# Properties predicted by machine learning (not simulated directly)

barium magnesium phosphide (Ba2MgP2) (Cmc2_1, #36) by ML-r²SCAN => longitudinal piezoelectric e constant maximised over direction 0.36 C m⁻²